Estimates, from a fitted model

Columns: ML-estimated lattice constant a [Å]; ML-estimated hardness [HV]; ML-estimated linear thermal expansion coefficient [10⁻⁶/K]
cubic C₄MnNiO₈ (F4̄3m), 9.34 419 10.2
trigonal Co₉W₃S₂₂ (P3̄), 6.90 505 13.3
Ca6Cu3Ti5 (P42mc), 7.02 184 16.8
trigonal SrCl₂O₆ (P3̄1m), 7.02 133 35.5
Co17Cr17Cu8Fe17Ni33Si8 (Fm-3m), 4.316 344 12.2
tetragonal NdTb₂O₂ (I4/mmm), 4.159 551 12.5
tetragonal Ni₈Mn₄Tm (I4/mmm), 7.34 576 11.9
tetragonal AgGaZn₂S₄ (I4̄2m), 5.539 279 6.9